Estimates, from a fitted model

# ML-estimated coefficient of thermal conductivity [W/(m K)]; ML-estimated highest phonon frequency ω_max [cm-1]
Tl3GaAg4O8 | 2.70, 610
KRb2AuF6 | 0.90, 540
Cs4W5O17 | 1.58, 990
Zn0.87Mg0.13S | 5.9, 380
CoTi2S5 | 2.13, 390
KSmSe2 | 2.55, 180
Pnma SnO0.04Se0.96 | 1.31, 230
Ca2Zr3Fe2O10 | 2.79, 740